Rough figures, taken from calculations and perturbed at random

Interstitial Ag carrying total charge +1 in silicon was studied in approximate r2SCAN, where its activation energy for migration (in all three dimensions) equals 0.69 eV.
Within approximate HSE06, Co_i in charge state +1 in HfSiO4 (zircon-type, unpaired electrons: 2) (remark: By the program's test, r2SCAN's top is a crossing of two electronic states, and not a smooth saddle) is found to have a migration energy (along [0 0 1]) of 0.51 eV.
Li_int carrying total charge +1 in In0.5Ga0.5As, with In and Ga in alternate (001) planes (the real alloy is mostly random) was studied in approximate HSE06, where its diffusion barrier (within the (0 0 1) plane) equals 0.53 eV.
Interstitial He atoms carrying total charge 0 in Al2O3 (corundum) was studied in approximate r2SCAN, where its migration barrier (in all three dimensions) equals 2.35 eV.
Within approximate r2SCAN, mobile interstitial N in the -1 charge state in MgO (rock-salt) is found to have an activation energy for migration (in all three dimensions) of 1.29 eV.
Diffusing Zr interstitials, q = +4 in InP (zinc-blende) was studied in approximate r2SCAN, where its migration enthalpy (in all three dimensions) equals 2.17 eV.
Interstitially diffusing H in charge state -1 in HfO2 (space group Pca21) (polar orthorhombic) was studied in approximate r2SCAN, where its migration barrier (along [1 0 0]) equals 0.91 eV.
Interstitial Sn diffusion in GaP (space group F-43m) (zinc-blende, charge +2) was studied in approximate r2SCAN, where its long-range migration barrier (in all three dimensions) equals 1.08 eV.
Si migration by the vacancy mechanism in TiN (space group Fm-3m) (rock-salt, on Ti's site, paired with a vacancy of Ti) was studied in approximate r2SCAN (remark: The lowest form has the vacancy as far from the guest as the definition allows, so they may repel, and be kept together only by the definition), where its kinetic barrier to long-range diffusion (in all three dimensions) equals 3.77 eV.
Within approximate r2SCAN, migration of interstitial carbon in YOF (space group R-3m) (rhombohedral, charge +4) (remark: In r2SCAN a form with the displaced host atom further from the guest, or the host further rearranged, lies up to 0.2 eV below the lowest compact form; In r2SCAN the search met a form with two or more host atoms on other elements' sites, 1.8 eV under the path's top) is found to have a migration barrier (within the (0 0 1) plane) of 1.46 eV.
Bi_Ge + V_Ge complex carrying total charge -2 in Ge (diamond-cubic, unpaired electrons: 1) was studied in approximate HSE06 (remark: At the lowest form or the saddle a carrier is only weakly bound, and spreads over much of the supercell; The program warned of excitonic_instability at the lowest form or on the highest hop, so an electronic state may not be the lowest), where its energy barrier for diffusion (excluding formation) (in all three dimensions) equals 1.13 eV.
Within approximate r2SCAN, In_i in charge state +3 in zinc-blende AlAs is found to have an energy barrier for diffusion (excluding formation) (in all three dimensions) of 1.92 eV.
Within approximate r2SCAN, Ta migration by the interstitial mechanism in SiC (space group F-43m) (3C, charge +1) (remark: r2SCAN's barrier changed by -0.30 eV from the smaller supercell to the larger, so it may not be converged in the cell's size; In r2SCAN, at the lowest form, the triplet lies only +0.33 eV from the closed shell before it relaxes, and it has a path only in the smaller cell) is found to have a long-range migration barrier (in all three dimensions) of 1.78 eV.
Within approximate r2SCAN, the +3 state of Ta_int in GeO2 (rutile) is found to have a migration energy (along [0 0 1]) of 3.13 eV.
Within approximate HSE06, Pt migration by the interstitial mechanism in ZnO (space group P63mc) (wurtzite, charge +1, unpaired electrons: 1) is found to have an energy barrier for diffusion (excluding formation) (within the (0 0 1) plane) of 0.25 eV.
Within approximate r2SCAN, Ta migration by the interstitial mechanism in GaN (space group P63mc) (wurtzite, charge +3) (remark: In r2SCAN a form with the displaced host atom further from the guest, or the host further rearranged, lies up to 0.2 eV below the lowest compact form) is found to have a kinetic barrier to long-range diffusion (within the (0 0 1) plane) of 1.41 eV.
Within approximate r2SCAN, Ta on interstitial sites, q = +2 in wurtzite AlN (unpaired electrons: 1) is found to have an activation energy for migration (within the (0 0 1) plane) of 1.45 eV.
Na on interstitial sites carrying total charge +1 in SnO (space group P4/nmm) (tetragonal) was studied in approximate r2SCAN, where its rate-limiting migration barrier (within the (0 0 1) plane) equals 0.27 eV.
Within approximate r2SCAN, C atom at an interstitial site [-2] in rhombohedral LaAlO3 is found to have a diffusion barrier (in all three dimensions) of 1.89 eV.
Within approximate HSE06, interstitial K atoms in the +1 charge state in SiO2 (α-quartz) is found to have a migration energy (along [0 0 1]) of 0.09 eV.
Migration of interstitial H in BAs (space group F-43m) (zinc-blende, charge -1) was studied in approximate HSE06, where its hopping barrier for long-range diffusion (in all three dimensions) equals 1.09 eV.
S migration by the vacancy mechanism in La2O3 (space group P-3m1) (hexagonal, on O's site, paired with a vacancy of O, charge +2) was studied in approximate r2SCAN, where its energy barrier for diffusion (excluding formation) (within the (0 0 1) plane) equals 1.25 eV.
Fe hopping via vacancies in BN (space group F-43m) (zinc-blende, on B's site, paired with a vacancy of B, charge -3, unpaired electrons: 1) was studied in approximate r2SCAN, where its kinetic barrier to long-range diffusion (in all three dimensions) equals 4.46 eV.
Interstitial Al, q = +1 in Si3N4 (space group P63/m) (β-phase) was studied in approximate HSE06, where its activation energy for migration (along [0 0 1]) equals 0.05 eV.